Rough figures, taken from calculations and perturbed at random

approximate HSE06 run on polar orthorhombic HfO₂ (Pca2₁, #29), complex of substitutional F on the O site and substitutional Sc on the Hf site finished: binding energy (positive if they attract) (between neutral defects) = 5.52 eV
approximate HSE06 run on 4H-SiC (P6₃mc, #186), complex of substitutional Al on the Si site and antisite C on the Si sublattice finished: binding energy (positive if they attract) (Fermi level at the conduction band's bottom) = -0.04 eV